ML-r²SCAN predicts that Ta$_2$W$_6$CoAl (space group No. 65) has an ω$_p$,min of 2.58 eV.

ML-r²SCAN predicts that Co$_2$TaGa (space group No. 194) has an ω$_p$,min of 1.22 eV.